- (0001)-oriented Nb2RuZr3 surface [P6_3/mmc, #194]: ML-r²SCAN surface energy per unit area 2.05 J m-2
- MgSc3Ti9N14 [R3, #146]: ML-r²SCAN modulus of rigidity (G) 189 GPa
- PtSn contact to O-terminated diamond(001): ML-r²SCAN interfacial energy -0.94 J m-2
- (01-12)-oriented TaNb2Te4S2 surface [P3m1, #156]: ML-r2SCAN+rVV10 electron work function 5.06 eV